A machine-learned model estimated all of the following values to approximate the stated functional; they are not calculations or measurements. Some random noise has been added.

We consider an interstitial Ag atom at the junction of SrGe and Si(110) (remark: an idealized interface), for which the ML-estimated r2SCAN segregation energy (energy change on moving the dopant from inside the semiconductor to its most stable interface site) is -2.56 eV.
The ML-estimated HSE06 data give the defect-pair binding energy for a single Co interstitial and the Si_O substitutional defect side by side in Sc2O3 (remark: all defects neutral) as 4.8 eV.
ML-estimated r2SCAN predicts the relaxed work of adhesion for a layer of Sc(0001) on a substrate of TaN-ended ε-TaN-type TaN(0001) with B impurities at 1.1e15 cm⁻² sandwiched between them (remark: not checked against measurements) to be 3.1 J/m2.
For Pt2Ge on Si(111) with an extra Pt atom between lattice sites at the interface (remark: an idealized interface), we find the ML-estimated r2SCAN bulk-to-interface segregation energy to be -1.5 eV.
For a system consisting of substitutional Pt on the Zn site and the Sb-on-S substitution in adjacent positions in the ZnS lattice, the ML-estimated HSE06 neutral-pair binding energy is 3.47 eV.
For an extra Co atom between lattice sites attached to a vacancy with four N on neighbouring lattice sites in germanium, ML-estimated HSE06 gives the neutral-interstitial binding energy as 1.0 eV.
The pair binding strength (energy by which the neutral pair lies below its separate neutral constituents) that ML-estimated HSE06 assigns to Bi occupying one Sn site paired with one Cl atom in an interstitial position at nearest-neighbour distance in SnO2 (P42/mnm) is 1.8 eV.
With ML-estimated HSE06, the neutral-pair binding energy (positive when the pair is more stable than its separate neutral parts) for Pt on the W sublattice and Sb on the Se sublattice on neighbouring sites in monolayer WSe2 is 1.36 eV.
The ML-estimated HSE06 data give the defect-pair binding energy for one Zn atom adsorbed on the sheet immediately neighbouring an added W atom on top of the layer in monolayer MoS2 (remark: all defects neutral) as 1.6 eV.
With ML-estimated r2SCAN, the segregation energy (negative when the best interface site is more stable than a site inside the semiconductor) for the TaSi2/Ge(110) interface with Ga occupying one Ge site (remark: an idealized interface) is -0.2 eV.
If ML-estimated r2SCAN is used for the Hf_i defect at the interface that Si(111) forms with In (remark: an idealized interface), the resulting segregation energy (final minus initial energy as the dopant leaves the semiconductor interior for the best interface site) is about -1.4 eV.
The ML-estimated r2SCAN+rVV10 data give the work of separation (relaxed separated slabs minus the joined interface, per unit area, with the impurity on its preferred side) for a layer of Sn(100) on a substrate of lithium niobate-type LiTaO3(10-10) with 5.7 atoms/nm² of O sandwiched between them (remark: this method failed a lab check: a work of adhesion's change between two substrates) as 0.65 J/m².
With ML-estimated HSE06, the neutral-pair binding energy (positive when the pair is more stable than its separate neutral parts) for the W_Ge substitutional defect and the Be-on-Ge substitution side by side in SiGe, ordered as zinc blende (the real alloy is random) is 0.48 eV.
Applied to hexagonal La2O3 with Ga occupying one La site sitting right next to one Ni atom in an interstitial position, ML-estimated HSE06 gives the binding energy (drop in energy from two distant neutral defects to one neutral pair) as about 1.67 eV.
Entry for a defect pair in BN (F-43m) with O substituting for N next to substitutional W on the B site: ML-estimated HSE06 defect binding energy (pair and separate parts all uncharged, positive means bound) = 0.4 eV.
We consider the TiAl(101)/TaN-ended Ta2N(11-21) (ε-Fe2N structure) interface after the addition of 8.8 atoms/nm² of C (remark: this method has passed no lab check, and failed one on pairs that react), for which the ML-estimated r2SCAN+rVV10 work of adhesion (energy per area to part the interface into relaxed surfaces, leaving the impurity where the energy is lower) is 4.1 J/m2.
As for B on the Ge sublattice at the Bi (arsenic type)/Ge(111) interface (remark: an idealized interface), the best-site segregation energy (interface minus semiconductor interior) with ML-estimated r2SCAN comes out at 0.1 eV.
